| Crystal | Symmetry | Theory | Volume [Å³ per atom] |
|---|---|---|---|
| La<sub>2</sub>CuRu<sub>7</sub> | P-4m2 | ML-r2SCAN | 17.7 |